crystal  symmetry  system  functional  surface energy [J/m2]
PdTh$_{2}$  I4/mcm, #140  (001)-oriented surface  ML-r2SCAN+rVV10  1.48
C$_{15}$H$_{14}$BrNO$_{2}$  P-1, #2  (01-1)-oriented surface  ML-r2SCAN+rVV10  0.11
K$_{3}$SbO$_{4}$  R3c, #161  (21-31)-oriented surface  ML-r2SCAN+rVV10  0.53
LaCoZnIr3  P-6m2  (20-21) surface  ML-r2SCAN meta-GGA  1.92